{"compound": "Al4Ga2PdY", "space_group": "P4/mmm, No. 123", "method": "ML-r²SCAN", "universal elastic anisotropy (A_U)": 0.192}
{"compound": "I7Rb6Zn", "space_group": "Ibam, No. 72", "method": "ML-r²SCAN", "E_g (r2SCAN, no SOC) [eV]": 1.61}
{"compound": "FeGe12Ni4Tb3", "space_group": "P63mc, No. 186", "method": "ML-r²SCAN", "Debye characteristic temperature [K]": 344}
{"compound": "ZnIn3NTe4", "space_group": "P1", "method": "ML-r²SCAN+rVV10 and r²SCAN", "e⁻ polaron eff. mass [m0]": 0.113}